ML-r²SCAN+rVV10 predicts that Si10H19NO6 [P1, No. 1] has a hole mass of 4.8 m_e.
ML-r²SCAN+rVV10 predicts that Na4Mg5W3O16 [Imma, No. 74] has an E_form of -2.60 eV per atom.
ML-r²SCAN predicts that Ti3Re2NiCu3 [I4mm, No. 107] has an E_form of -0.28 eV per atom.
ML-LDA gives Ta4PtZn2 [P6222, No. 180] a modulus of rigidity (G) of 101 GPa.
an ML model of a learned potential gives amorphous As75Ta15Y10 oxide a density ρ of 4.32 g cm⁻³.
ML-HSE06 gives Sr4SiP4 [P42/nmc, No. 137] an estimated energy gap of 1.19 eV.
ML-r²SCAN, quasi-harmonic to first order predicts that MgCoNi [Amm2, No. 38] has a mean linear thermal expansion coefficient at 300 K from r2SCAN of 12.8 ppm/K.
ML-HSE06 predicts that CrTaO4(110) [C2/m, No. 12] (from the bulk band edges) has a valence band maximum below the vacuum level of 7.14 eV.